Properties predicted by machine learning for known or invented materials

* CsZnAuS2 (cesium zinc gold sulfide) (P4/mbm): ML-r2SCAN r2SCAN gap without the coupling 2.23 eV
* Tb3FeO6 (Cc): ML-r²SCAN+U hole density of states mass 8.1 m_e
* Al-Ga-Tc-Ni compound AlGaTcNi (P321): ML-r2SCAN density 7.94 g/cm³
* TlSrSeBr (R-3m): ML-r²SCAN+rVV10 predicted least direct gap with spin-orbit coupling 2.34 eV
* CLi2O3 (P21/c): ML-r2SCAN electron Frohlich coupling 4.9
* sodium chloride (100) on top of potassium hexachlorostannate (110): ML-r²SCAN+rVV10 interface dipole 0.02 eV
* NiV2O6 (nickel vanadium oxide) (C2/c), (31-4) slab, from the bulk band edges: ML-r²SCAN+U electron affinity 5.97 eV
* Sr2Sc2Al3 (C2/m): ML-r2SCAN absorption of a small sphere in water (700 to 1350 nm) 5.97 μm²/μm³
* Al-Ir-Pt-Ga compound AlIrPtGa2 (P4/nmm): ML-r2SCAN universal anisotropy index 0.77
* Nb5O19Ra3Sr2Tc (R3): ML-r2SCAN cohesive energy 6.38 eV/atom
* CuPtBr6 (C2/m): ML-r²SCAN+rVV10 shifted to the HSE06 gap refractive index at long wavelengths 2.62
* HgZn3Se4 (mercury zinc selenide) (P-43m), Zn-on-Se antisite defect (Zn_Se): ML-HSE06 (remark: further charges may be stable) transition level below conduction band (0/-1) 0.01 eV
* CaLaAlTiO6 (Pc): ML-r2SCAN distance to the next valence band 0.000 eV
* As2Sc6Se3Y (R-3): ML-r2SCAN hydrostatic bulk modulus 79 GPa
* BaCa2S3 (barium calcium sulfide) (P-3m1), (10-10) slab: ML-r²SCAN+rVV10 filled surface states above valence top 0.342 eV
* Cd3SeTe2 (Cc), Cd vacancy (V_Cd), in the growth that favours it most: ML-r²SCAN with HSE06 band edges (remark: further charges may be stable) formation energy with Fermi level at valence band top (charge +2) 1.73 eV